Calculated results with some random noise added

zinc-blende GaP (space group F-43m), Te at a site normally held by P immediately neighbouring substitutional N on the P site
functional: approximate HSE06
pair binding energy at total charge +1: 0.13 eV

4H-SiC, B on C's site next to interstitial C
functional: approximate HSE06
reaction energy gain for B_C(-1) + C_i(0) → B_C–C_i(-1): 0.8 eV

wurtzite ZnO, Mg on Zn's site next to a vacancy of O
functional: approximate HSE06
binding energy for all-neutral constituents: -0.28 eV

cuprite Cu2O, Zn on Cu's site next to interstitial H
functional: approximate HSE06
transition level above valence band (0/-1): 2.14 eV